Surrogate-model predictions

Within surrogate r2SCAN+rVV10, a CaMoO4(112) (I41/a)/SrWO4(112) (I41/a) junction is found to have a work of separation of 1.43 J/m².
Within surrogate r2SCAN+rVV10, a V6C5(0001) (P3112)/TiRu(110) (Pm-3m) junction is found to have a work of separation of 5.28 J/m².
Aem2 Ta3S2(010) on R3c ZnSnO3(11-20) was studied in surrogate r2SCAN+rVV10 (remark: this method failed a lab check: work of separation), where its work of separation equals 1.28 J/m².
Within surrogate r2SCAN+rVV10, Na(110) on PdCoO2(01−11) (delafossite structure) (remark: this method has passed no lab check, and failed one on pairs that react) is found to have a work of separation of 1.86 J/m².
a MnPt(001) (P4/mmm)/HgCdTe2(001) (P-4m2) [zincblende (100)] junction was studied in surrogate r2SCAN+rVV10 (remark: this method failed a lab check: work of separation), where its work of separation equals 1.46 J/m².
Within surrogate r2SCAN+rVV10, a HoRh(110) (Pm-3m)/Na(110) (Im-3m) junction is found to have a work of separation of 1.08 J/m².
a PtTe2(0001) (P-3m1)/PtS2(0001) (P-3m1) junction was studied in surrogate r2SCAN+rVV10 (remark: this method failed a lab check: work of separation), where its work of separation equals 0.32 J/m².
Within surrogate r2SCAN+rVV10, P63/mmc Zr(0001) on P63/mmc Sr(0001) is found to have a work of separation of 1.84 J/m².
a HoTl(111) (Pm-3m)/ThCu2P2(0001) (P-3m1) junction was studied in surrogate r2SCAN+rVV10 (remark: this method failed a lab check: work of separation), where its work of separation equals 1.89 J/m².
an Au(100) (Fm-3m)/SrZn2P2(10-11) (P-3m1) junction was studied in surrogate r2SCAN+rVV10 (remark: this method failed a lab check: work of separation), where its work of separation equals 1.25 J/m².
Within surrogate r2SCAN+rVV10, an Os(10-10) (P63/mmc)/ThRh3(100) (Pm-3m) junction is found to have a work of separation of 5.16 J/m².
Within surrogate r2SCAN+rVV10, a NbO(100) (Pm-3m)/Ge(100) (Fd-3m) junction (remark: this method failed a lab check: work of separation) is found to have a work of separation of 3.22 J/m².